Learned estimates of DFT results (not first-principles results)

1. stack of two SnBi2S4 monolayers: ML-r2SCAN+rVV10 (remark: this method failed a lab check) separation energy per unit area 0.280 J m⁻²
2. stack of two MoAg2Se4 monolayers: ML-r2SCAN+rVV10 (remark: this method failed a lab check) separation energy per unit area 0.290 J m⁻²